Estimates for ideal, clean interfaces

Calculations on HfSiS(001) on top of NbGe2(0001) with ML-predicted r2SCAN+rVV10 yield an ideal work of separation of 1.04 J/m^2.
With ML-predicted r2SCAN+rVV10, we obtain for Pnnm CaBr2(010) on F-43m AlP(110) an ideal work of separation of 0.43 J/m^2.
With ML-predicted r2SCAN+rVV10, we obtain for I4/mmm TiAl3(101) on Fm-3m Ca(100) an ideal work of separation of 1.9 J/m^2.
With ML-predicted r2SCAN+rVV10, we obtain for Ta3S2(010) on top of Cr3C2(100) an ideal work of separation of 2 J/m^2.
Calculations on HfB2(11-20) on top of wurtzite CuI(10-10) with ML-predicted r2SCAN+rVV10 (remark: this method failed a lab check: work of separation) yield an ideal work of separation of 1.59 J/m^2.
Calculations on LaNi2(110) on top of Mo2C(010) with ML-predicted r2SCAN+rVV10 yield an ideal work of separation of 3.66 J/m^2.
With ML-predicted r2SCAN+rVV10, we obtain for Tc(10-11) on top of BaNiO3(11-20) (remark: this method failed a lab check: work of separation) an ideal work of separation of 2.3 J/m^2.
Calculations on ScNiBi(100) on top of InP(110) with ML-predicted r2SCAN+rVV10 yield an ideal work of separation of 1.41 J/m^2.
Calculations on TbHg(100) on top of CsH(110) with ML-predicted r2SCAN+rVV10 (remark: this method failed a lab check: work of separation) yield an ideal work of separation of 0.9 J/m^2.
With ML-predicted r2SCAN+rVV10, we obtain for Cr(111) on top of Pd3Sn(111) an ideal work of separation of 3.1 J/m^2.
Calculations on Tl(0001) bonded to fluorite-structured NiSi2(110) with ML-predicted r2SCAN+rVV10 (remark: this method has passed no lab check, and failed one on pairs that react) yield an ideal work of separation of 1.22 J/m^2.
With ML-predicted r2SCAN+rVV10, we obtain for WP2(010) on top of CoB(001) an ideal work of separation of 3.85 J/m^2.
Calculations on Re(10-10) on top of RbTbS2(10-14) with ML-predicted r2SCAN+rVV10 (remark: this method failed a lab check: work of separation) yield an ideal work of separation of 1.73 J/m^2.
Calculations on P3121 IrGe4(10-11) on Pm-3m MgPd(100) with ML-predicted r2SCAN+rVV10 yield an ideal work of separation of 2.89 J/m^2.
With ML-predicted r2SCAN+rVV10, we obtain for Co2AlSi2(11-20) on top of Mo2C(101) an ideal work of separation of 3.63 J/m^2.
With ML-predicted r2SCAN+rVV10, we obtain for Cs2TeCl6(110) on top of ScNiSb(110) an ideal work of separation of 1.46 J/m^2.